Properties predicted by machine learning for real and hypothetical materials (not calculations):

ML-HSE06 run on cation-ordered rock-salt Li3NbO4, W substitutional on Nb (W_Nb) (remark: further charges may be stable) finished: (0/+) defect level above the top of the valence band = 4.40 eV
ML-r²SCAN with HSE06 band edges run on Ac2Al4CdP4S4 (P-1), Al antisite on the Cd site (Al_Cd) (remark: further charges may be stable) finished: (0/+) defect level above the top of the valence band = 2.12 eV